Estimated by a model fitted to DFT

formula	method	remark	work of separation [J m⁻²]
R-3 ZnPtF6(12-32) on P63mc CdSe(10-10)	ML-r²SCAN+rVV10	-	0.79
orthorhombic Rb₂PtS₂(011) on trigonal SrMg₂Bi₂(0001)	ML-r²SCAN+rVV10	-	0.45
tetragonal ThCl₄(001) on cubic NaBr(100)	ML-r²SCAN+rVV10	-	0.26
In(101)/TiAl-ended Ti₃AlC(001) (antiperovskite structure)	ML-r²SCAN+rVV10	this method has passed no lab check, and failed one on pairs that react	2.04